# Surrogate-model predictions for known or invented materials (not first-principles results)

[an ML model of the study of adsorption in HSE06+D4 (starting from r2SCAN's structures)] monoclinic Li2MgHfSe4(0 0 1) surface (P2/m): adsorption energy of H by HSE06+D4 = 1.38 eV
[ML-r²SCAN] U16Ge4Te3S9 (R-3m), (01-18) surface: adsorption energy of H by r2SCAN = -0.48 eV
[ML-r²SCAN] monoclinic Y7Si3C2(1 0 1) surface (Cm): adsorption energy of H by r2SCAN = -1.30 eV
[ML-RPBE] tetragonal Ti2GeSb3(0 0 1) surface (P-4m2): adsorption energy of N by RPBE = 0.47 eV